Estimates from a network trained on simulations for real and hypothetical materials (not simulated directly).

AlCdSbTe (space group R3m, rhombohedral), point defect Rh_{Cd}, optimal growth conditions for forming the defect; ML-r2SCAN+rVV10 with HSE06 band edges (remark: further charges may be stable); defect formation energy E^f for a mid-gap Fermi level: 2.45 eV
NiSb2O6 (space group Pbcn, orthorhombic); ML-r2SCAN+U+rVV10; formation energy from the elements: -1.58 eV per atom
amorphous Sb30Ag17Ge13Se40; ML-DFT-r2SCAN (remark: a learned potential made the glass); static relative permittivity: 27.8
Al2Ge (space group I4/mcm), neutral Ge vacancy, Ge-rich; ML-DFT-r2SCAN; defect formation enthalpy ΔHf: 0.60 eV